Estimates, from a fitted model

Columns: ML-estimated index of refraction; ML-estimated heat of formation [eV/atom]; ML-estimated highest optical phonon frequency [cm⁻¹]; ML-estimated Debye characteristic temperature [K]; ML-estimated volume per atom [Å³]
KNb3Se1.97Ge0.03O12: 2.08 -2.2 975 350 14.78
Ba3Al2Pt3O12: 2.14 -2.2 745 330 13.81
La13Fe3O24: 2.12 -3.4 612 390 15.12
CsEuTiO4: 1.92 -3.2 768 310 16.74
LuSnF7: 1.42 -3.4 665 300 14.52
Na3La3VPO11: 1.85 -3.1 960 400 14.11
KAgSO4: 1.61 -1.6 1118 270 14.64
CaN2H10O9: 1.50 -0.9 3387 330 9.53
Er(GaS2)3: 2.43 -1.3 404 290 21.5
Sr7Br2Cl12: 1.69 -2.8 211 230 28.1
Y0.46Ga0.54N: 2.41 -1.2 695 480 13.53
Ga2O5Ti: 2.10 -2.6 835 580 11.02
Li2BSe4H4Cl: 1.92 -0.66 2783 200 17.88
Na2Ti3OF12: 1.54 -3.4 791 360 13.19
Zn0.03Cd0.97Te: 2.74 -0.51 159 160 33.1
Sr0.82Ca0.18F2: 1.44 -4.2 350 390 15.56
Na0.95Li0.05IO4: 1.71 -0.71 861 260 14.06
Mn0.98Fe0.0075Ru0.0025Sn0.97Sc0.04B2O6: 1.84 -2.4 1259 570 10.06
InKNb4O12: 2.15 -2.7 946 400 13.94
K3Na3Tl4Te3S2: 2.61 -0.8 212 150 31.5
CsZnF3 (cesium trifluorozincate): 1.51 -2.9 415 270 17.15
Ba3Na3PbF11: 1.53 -3.4 410 290 16.22
Ba2GeO4 (dibarium germanate): 1.84 -2.8 765 310 17.03
Sm(GaO2)3: 1.94 -2.7 784 480 11.91
NbH4BrO4: 1.86 -1.5 3306 290 12.23
K2MnH12S2O14: 1.48 -1.4 3016 340 10.67
RbNiI3: 2.11 -0.9 209 120 35.3
LiBe4PO7: 1.60 -2.9 1285 800 9.02
Mg3SnO4F2: 1.69 -2.9 731 570 10.91
Li3B6IO10 (space group #62): 1.63 -2.6 1504 510 11.27
Na2Mg2S3O12: 1.54 -2.2 1289 520 11.60
KH2AsS4: 1.98 -0.48 1481 210 21.5